Surrogate-model predictions for known or invented materials (not calculations).

1. Sr2Si2Ge2B3Au (space group P-4m2, no. 115): ML-DFT (r2SCAN) bandgap calculated with spin–orbit coupling (SOC) 0.1 eV
2. beta1-K2ThF6: ML-DFT (r2SCAN) vibrational Helmholtz energy A_vib at 50 K 40 meV per atom
3. UVO5 (space group Pbcm), at 300 K: ML-r²SCAN+U 100 × τ_4ph⁻¹/τ_total⁻¹ for heat-carrying modes 7
4. Ga2GeO4F2 (space group Pnma, no. 62): ML-DFT (r2SCAN) estimated Eg^dir 3.9 eV
5. Bi4(As2Se6)3 (space group P-1), Sb on Se's site: ML-r²SCAN+rVV10 with HSE06 band edges (remark: further charges may be stable) (+/0) CTL below the CBM 1.0 eV
6. Ni4N glass: ML-DFT (r2SCAN) (remark: a learned potential made the glass) average atomic coordination 11
7. MgBe2SiPd8I3 (space group P-3m1, no. 164): ML-rev-vdW-DF2 net spin moment 0.00 μB per atom
8. CaYO2I (space group Cmcm, no. 63): ML-DFT (r2SCAN) vibrational Helmholtz energy A_vib at 600 K -113 meV per atom
9. hafnium germanate (space group I41/amd, no. 141), (100) surface plane: ML-DFT (r2SCAN) mean of the two principal surface stresses (tension positive) 2.8 N/m
10. NaPtPaS3 (space group Cmcm): ML-r²SCAN shifted to the HSE06 gap static refractive index n(0) 2.9
11. ZnSe (space group F-43m), interstitial Co: ML-r²SCAN, against HSE06's band edges deepest defect transition level, from the nearer of the VBM and CBM 0.7 eV
12. C8H24N4P4 (space group I41/a, no. 88): ML-DFT (r2SCAN) mh* (∥ c) 5 m_0